Machine-learning estimates, not calculations

1. m-HfO2, nearest-neighbour pair of a single Co interstitial and a single Ta atom replacing Hf: surrogate HSE06 fixed-charge binding energy (q = 0) 0.43 eV
2. β-Si3N4 (P63/m), S-on-N substitution as a nearest neighbour of Si substituting for N: surrogate HSE06 binding energy (positive if they attract) (S_N(+1) + Si_N(+1) → S_N–Si_N(+2)) -0.42 eV
3. 4H-SiC, Lu on Si moving with a neighbouring V_Si carrying total charge -2: ML-r2SCAN hopping barrier for long-range diffusion 3.61 eV
4. 2H-WSe2, C on Se's site next to Ca on W's site: surrogate HSE06 binding energy evaluated at mid-gap 0.58 eV